Machine-learning estimates.

amorphous Ge30Si16Sb19Te35
functional: ML-r²SCAN+rVV10
remark: a learned potential made the glass
Young's modulus of elasticity: 33.9 GPa

intermetallic Mg2Zr2Ir3Pt9 (space group P-3, #147)
functional: ML-r2SCAN
modulus of rigidity (G): 93 GPa

indium tin bismuth phosphide In12Sn10BiP2 (space group P21/m, #11), (001) surface plane
functional: ML-r2SCAN
γ_surf: 0.38 J m⁻²

P6/mmm AlB2(0001)/C2/c PrNbO4(110) stack
functional: ML-r²SCAN+rVV10
remark: this method failed a lab check
work of separation (WoS): 0.75 J m⁻²